## CuMgO2 in P4/mmm, no. 123, O_i diffusion, path: the easiest
ML-r²SCAN on a learned potential's paths results
migration barrier: 0.9 eV

## Nd<sub>3</sub>InS<sub>6</sub> in Pnnm, No. 58, S<sub>i</sub> migration, path: the easiest
ML-HSE06 on a learned potential's paths results
migration barrier: 0.7 eV

## antifluorite Li<sub>2</sub>O, Li<sub>i</sub> migration, ion charge: 1, path: the easiest
ML-HSE06 on a learned potential's paths results
migration barrier: 0.5 eV

## Mn<sub>5</sub>Si in C2/m, No. 12, Mn<sub>i</sub> migration, path: the easiest
ML-r²SCAN on a learned potential's paths results
migration barrier: 0.4 eV

## Mn in Im-3m, No. 229, manganese diffusion via vacancies, path: the easiest
ML-r²SCAN on a learned potential's paths results
migration barrier: 0.6 eV

## Ba<sub>2</sub>TiS<sub>4</sub> in I4/mmm, No. 139, S<sub>i</sub> migration, path: the easiest
ML-r²SCAN+rVV10 on a learned potential's paths results
migration barrier: 0.4 eV

## S in P3<sub>1</sub>21, No. 152, S<sub>i</sub> migration, ion charge: 1, path: the easiest
ML-r²SCAN on a learned potential's paths results
migration barrier: 0.5 eV

## PbNd4Te3 in I4/mmm, Nd migration by the vacancy mechanism, path: the easiest
ML-r²SCAN on a learned potential's paths results
migration barrier: 2.1 eV

## Zn<sub>3</sub>BeSe<sub>4</sub> in I-42m, No. 121, Be<sub>i</sub> migration, ion charge: 2, path: the easiest
ML-HSE06 on a learned potential's paths results
migration barrier: 0.8 eV

## Sr<sub>3</sub>LaRhO<sub>6</sub> in R-3c, No. 167, strontium diffusion via vacancies, ion charge: 2, path: the easiest
ML-HSE06 on a learned potential's paths results
migration barrier: 1.5 eV

## Te<sub>8</sub>BiAs<sub>7</sub> in F-43m, No. 216, Te<sub>i</sub> migration, ion charge: 3, path: the easiest
ML-r²SCAN on a learned potential's paths results
migration barrier: 0.3 eV

## CaO in Fm-3m, No. 225, calcium diffusion via vacancies, ion charge: 2, path: the easiest
ML-HSE06 on a learned potential's paths results
migration barrier: 2.0 eV

## Cu<sub>2</sub>SnO<sub>4</sub> in P4<sub>1</sub>22, No. 91, copper diffusion via vacancies, ion charge: 2, path: the easiest
ML-r²SCAN on a learned potential's paths results
migration barrier: 0.9 eV

## MgZnS<sub>2</sub> in P-4m2, No. 115, Mg<sub>i</sub> migration, ion charge: 2, path: the easiest
ML-r²SCAN+rVV10 on a learned potential's paths results
migration barrier: 0.8 eV

## ErAgP<sub>2</sub>Se<sub>6</sub> in P-31c, No. 163, silver diffusion via vacancies, ion charge: 1, path: the easiest
ML-r²SCAN on a learned potential's paths results
migration barrier: 0.7 eV

## BaSn<sub>2</sub>O<sub>6</sub> in P-31m, No. 162, barium diffusion via vacancies, ion charge: 2, path: the easiest
ML-r²SCAN on a learned potential's paths results
migration barrier: 2.1 eV

## NaEuO<sub>2</sub> in R-3m, No. 166, Na<sub>i</sub> migration, ion charge: 1, path: the easiest
ML-r²SCAN on a learned potential's paths results
migration barrier: 0.2 eV

## Mg<sub>3</sub>WN<sub>4</sub> in Pmn2<sub>1</sub>, No. 31, Mg<sub>i</sub> migration, ion charge: 2, path: the easiest
ML-r²SCAN on a learned potential's paths results
migration barrier: 0.6 eV

## LaGaO<sub>3</sub> in Pnma, No. 62, lanthanum diffusion via vacancies, ion charge: 3, path: the easiest
ML-r²SCAN on a learned potential's paths results
migration barrier: 3.6 eV

## Y4Ge5 in Pbam, Y migration by the vacancy mechanism, path: the easiest
ML-r²SCAN on a learned potential's paths results
migration barrier: 1.7 eV

## CsFeIO<sub>6</sub> in P312, No. 149, cesium diffusion via vacancies, ion charge: 1, path: the easiest
ML-HSE06 on a learned potential's paths results
migration barrier: 0.9 eV

## SrCeN<sub>2</sub> in R-3m, No. 166, cerium diffusion via vacancies, ion charge: 3, path: the easiest
ML-HSE06 on a learned potential's paths results
migration barrier: 2.4 eV

## LiScGe<sub>2</sub>O<sub>6</sub> in Pbca, No. 61, Sc<sub>i</sub> migration, ion charge: 2, path: the easiest
ML-r²SCAN on a learned potential's paths results
migration barrier: 1.4 eV

## Ca(PF<sub>6</sub>)F in Imma, No. 74, calcium diffusion via vacancies, ion charge: 2, path: the easiest
ML-HSE06 on a learned potential's paths results
migration barrier: 1.6 eV